Estimated by a model fitted to DFT

wurtzite gallium mononitride (space group P63mc), complex of a missing Ga atom and an Y dopant on a Ga site (v_Ga–Y_Ga) by ML-DFT-HSE06 (remark: shallow levels aren't counted) -> (0/1-) acceptor level above the valence band 1.46 eV
hexagonal boron nitride, complex of a Sc dopant on a B site and an Ag dopant on a B site (Sc_B–Ag_B) by surrogate DFT-HSE06 (remark: shallow levels aren't counted) -> (2+/1+) double donor level above the valence band 0.12 eV